Surrogate-model predictions

ML-predicted HSE06 gives N substituting for O adjacent to the Li_i defect in quartz-type GeO2 a complex binding energy, N_O(-1) + Li_i(+1) → N_O–Li_i(0) of 1.3 eV.
estimated HSE06 gives the Cl interstitial and the La-on-Zr substitution side by side in monoclinic ZrO2 a binding energy evaluated at the host's own trapped hole's level of 0.73 eV.
ML-HSE06 gives Ta occupying one Al site adjacent to substitutional S on the O site in rhombohedral LaAlO3 a binding energy with pair and constituents neutral of 0.42 eV.
estimated HSE06 predicts that a complex of C on the O site and a Na interstitial in monoclinic HfO2 has a binding energy with the Fermi level at the host's own trapped hole's level of -1 eV.
ML-estimated HSE06 gives Cr at an interstitial site and an extra Li atom between lattice sites side by side in 3C-SiC [F-43m] a binding energy for Cr_i(+1) + Li_i(+1) → Cr_i–Li_i(+2) of -0.08 eV.
ML-predicted HSE06 gives a complex of B replacing a Si atom and Sn replacing a Si atom in β-Si3N4 a binding energy (positive if they attract) (Fermi level at the conduction band's bottom) of -0.59 eV.
surrogate HSE06 predicts that the Cl_P-Ga_P complex in zinc-blende InP has a neutral-state association energy of 1.67 eV.
ML-HSE06 gives B on Si's site next to P on O's site in zircon, ZrSiO4 a reaction energy gain for B_Si(-1) + P_O(-1) → B_Si–P_O(-2) of -0.08 eV.
estimated HSE06 gives a complex of a single Sn atom replacing Zn and an extra Fe atom between lattice sites at nearest-neighbour separation in zincite (ZnO) a binding energy with the Fermi level at the conduction band's bottom of 0.54 eV.
surrogate HSE06 predicts that the nearest-neighbour pair of the Cu_Si substitutional defect and Al on the Si sublattice in zircon-type HfSiO4 has a binding energy associated with Al_Si(-1) + Cu_Si(-1) → Al_Si–Cu_Si(-2) of 0 eV.
ML-estimated HSE06 predicts that a single N atom replacing O directly beside B on the Al sublattice in α-Al2O3 has a binding energy (positive if they attract) (Fermi level at mid-gap) of 0.63 eV.
surrogate HSE06 gives a single C atom replacing As next to Al occupying one Ga site in zinc-blende GaAs a defect-pair binding energy for Al_Ga(0) + C_As(-1) → Al_Ga–C_As(-1) of 0.07 eV.
ML-predicted HSE06 predicts that the first-neighbour pair formed by Zn occupying one Si site and an interstitial Mn atom in silicon has an energy gain upon Zn_Si(-2) + Mn_i(+1) → Zn_Si–Mn_i(-1) of 1.5 eV.
estimated HSE06 gives a nearest-neighbor pair of a Fe atom occupying a Ga site and Cd on the Ga site in CuAu-I ordered InGaAs2 [P-4m2] (an ordered alloy) a binding energy in the neutral charge state of 0.16 eV.
ML-predicted HSE06 gives Ga on O's site next to interstitial K in HfZrO4 [Pc] (an ordered alloy) a pair binding energy at total charge +1 of 0.35 eV.
ML-predicted HSE06 predicts that the Al_C-Ti_C complex in diamond (C) has a binding energy (positive if they attract) (Al_C(-1) + Ti_C(0) → Al_C–Ti_C(-1)) of -1.38 eV.
ML-estimated HSE06 gives a complex of a Cd atom occupying a Ga site and Zr replacing a Ga atom in beta-Ga2O3 [C2/m] a binding energy at E_F = the host's own trapped hole's level of -0.15 eV.
ML-HSE06 predicts that a nearest-neighbor pair of a V_Sc vacancy and substitutional C on the O sublattice in bixbyite Sc2O3 has a pair binding energy at total charge +5 of 5.37 eV.
ML-estimated HSE06 gives the Li_i defect as a nearest neighbour of the V_N defect in wurtzite GaN a binding energy (positive if they attract) (v_N(0) + Li_i(+1) → v_N–Li_i(+1)) of 0.51 eV.
estimated HSE06 predicts that S at an O site paired with a Fe interstitial in α-quartz SiO2 has a complex binding energy for total charge -1 of 0.58 eV.
ML-DFT-HSE06 gives the complex formed by vanadium at an interstitial site and substitutional Na on the Sn site in α-tin monoxide [P4/nmm, tetragonal] an E_bind (isolated defects minus complex) for EF at the CBM of 0.88 eV.
ML-estimated HSE06 gives a complex of a Ca atom occupying a Sn site and a Ti_Sn substitution in rutile SnO2 a binding energy for Ca_Sn(0) + Ti_Sn(+1) → Ca_Sn–Ti_Sn(+1) of 1.1 eV.
ML-estimated HSE06 gives the S_As-S_As pair in zinc-blende AlAs a binding energy of the pair in charge state +2 of -0.33 eV.
ML-predicted HSE06 predicts that Ge on the In site next to an extra, interstitial C atom in c-In2O3 has a binding energy (Fermi level at the conduction band's bottom) of 0.96 eV.